Machine-learning estimates, not calculations

Compound, Method, Remark, Interfacial work of separation [J/m²]
Nb6C5(11-1) [C2/m]/Lu(0001) [P63/mmc] interface, ML-estimated r2SCAN+rVV10, -, 3.9
TaIr3(110) [Pm-3m]/WC(10-10) [P-6m2] interface, ML-estimated r2SCAN+rVV10, -, 5.3
YGa2(10-11) [P6/mmm]/ThSe(100) [Fm-3m] interface, ML-estimated r2SCAN+rVV10, -, 1.3
Al3Sc(111) on YB2(10−11) (aluminium diboride structure), ML-estimated r2SCAN+rVV10, "this method has passed no lab check, and failed one on pairs that react", 2.4
ZrW2(110) [Fd-3m]/Au(111) [Fm-3m] interface, ML-estimated r2SCAN+rVV10, -, 4.2
Nb4O5(100) [P42/nmc]/CuGaS2(101) [I-42d] interface, ML-estimated r2SCAN+rVV10, this method failed a lab check: work of separation, 2.2
Pnnm CuSe2(101) on Pnma BaCeO3(010), ML-estimated r2SCAN+rVV10, this method failed a lab check: work of separation, 0.8
NbB(001) [Cmcm]/CaSe(100) [Fm-3m] interface, ML-estimated r2SCAN+rVV10, this method failed a lab check: work of separation, 1.6